Machine-learning estimates, not calculations

Aluminum at a silicon site paired with an extra, interstitial iron atom in HfSiO4 [I41/amd] was studied in surrogate HSE06 (remark: shallow levels aren't counted), where its charge transition level (0/-1) below the conduction band minimum equals 2.52 eV.
Within ML-estimated HSE06, Mg in place of one C atom beside In replacing a C atom in cubic diamond (C) (remark: shallow levels aren't counted) is found to have a depth of the 0/-1 level below the CBM of 3.12 eV.
Within ML-r2SCAN, Cl(O) diffusing via V(O) in charge state +1 in In2O3 [Ia-3] (bixbyite) is found to have a migration barrier of 2.69 eV.
Within surrogate HSE06, one Ga atom in place of a host Sn atom in the first coordination shell of a single Na interstitial in rutile SnO2 (remark: shallow levels aren't counted) is found to have a +1/0 level relative to the VBM of 0.32 eV.